Surrogate-model predictions

compound; method; remark; work per unit area to separate the interface into two free surfaces [J m⁻²]
Ni₃Si(100) [Pm3̄m] on top of CoGe(110) [C2/m]; surrogate r2SCAN+rVV10; -; 4.18
Sc₂C(0001) [P3̄m1] on top of AlSb(111)A [F4̄3m]; surrogate r2SCAN+rVV10; this method failed a lab check: work of separation; 2.03